Surrogate-model predictions.

| crystal | symmetry | functional | result |
|---|---|---|---|
| AuAlGe | Cmcm | ML-DFT (r2SCAN) | hyperbolic bandwidth 0.000 eV |
| Cu3Te4 | C2/m | ML-r²SCAN+rVV10 | Fermi velocity vF (rms) 6.62 ×10⁵ m/s |